the InAs/Al₀.₈₇₅Ga₀.₁₂₅As heterojunction grown on GaAs(001) was studied in ML-HSE06 + spin-orbit coupling (remark: this method failed a lab check), where its electron barrier from the first layer into the second equals 0.83 eV.

Al0.5Ga0.5As0.25Sb0.75/In0.3125Al0.6875As on GaSb(001) was studied in ML-HSE06 + spin-orbit coupling (remark: this method failed a lab check), where its electron barrier from the first layer into the second equals -0.30 eV.

Within ML-HSE06 + spin-orbit coupling, Ge0.9375Sn0.0625/Al0.0625Ga0.9375As0.8125P0.1875 on Al0.75Ga0.25As(001) (remark: this method failed a lab check) is found to have an electron barrier from the first layer into the second of 0.19 eV.

Within ML-HSE06 + spin-orbit coupling, the Zn₀.₃₁₂₅Cd₀.₆₈₇₅Te/Hg₀.₆₈₇₅Mg₀.₃₁₂₅Te heterojunction grown on ZnTe(001) (remark: this method failed a lab check) is found to have an electron barrier from the first layer into the second of -0.69 eV.

Within ML-HSE06 + spin-orbit coupling, the InAs₀.₁₂₅P₀.₈₇₅/Zn₀.₃₁₂₅Cd₀.₆₈₇₅S₀.₄₃₇₅Se₀.₅₆₂₅ heterojunction grown on In₀.₆₂₅Ga₀.₃₇₅As(110) (remark: this method failed a lab check) is found to have an electron barrier from the first layer into the second of -0.08 eV.

Within ML-HSE06 + spin-orbit coupling, the Al₀.₀₆₂₅Ga₀.₉₃₇₅As/GaAs₀.₉₃₇₅Sb₀.₀₆₂₅ heterojunction grown on Ge(110) (remark: this method failed a lab check) is found to have an electron barrier from the first layer into the second of -0.06 eV.

Within ML-HSE06 + spin-orbit coupling, In0.5Al0.5P/In0.1875Al0.8125As on GaAs(001) (remark: this method failed a lab check) is found to have an electron barrier from the first layer into the second of 0.05 eV.

the In₀.₆₂₅Al₀.₃₇₅As₀.₆₈₇₅P₀.₃₁₂₅/Ge₀.₈₇₅Sn₀.₁₂₅ heterojunction grown on InP(001) was studied in ML-HSE06 + spin-orbit coupling (remark: this method failed a lab check), where its electron barrier from the first layer into the second equals -0.41 eV.

Zn0.125Mg0.875S0.3125Se0.6875/Cd0.3125Mg0.6875Se on Zn0.375Cd0.625Se(001) was studied in ML-HSE06 + spin-orbit coupling (remark: this method failed a lab check), where its electron barrier from the first layer into the second equals -0.40 eV.

Within ML-HSE06 + spin-orbit coupling, the In₀.₇₅Ga₀.₂₅Sb/In₀.₁₂₅Ga₀.₈₇₅Sb heterojunction grown on In₀.₂₅Al₀.₇₅Sb(001) (remark: this method failed a lab check) is found to have an electron barrier from the first layer into the second of 0.02 eV.

Within ML-HSE06 + spin-orbit coupling, Ge0.96875Sn0.03125/In0.0625Al0.1875Ga0.75As0.625P0.375 on GaAs(001) (remark: this method failed a lab check) is found to have an electron barrier from the first layer into the second of 0.28 eV.

Within ML-HSE06 + spin-orbit coupling, the CdS₀.₈₁₂₅Se₀.₁₈₇₅/In₀.₃₁₂₅Al₀.₆₈₇₅As₀.₂₅Sb₀.₇₅ heterojunction grown on InP(001) (remark: this method failed a lab check) is found to have an electron barrier from the first layer into the second of 0.99 eV.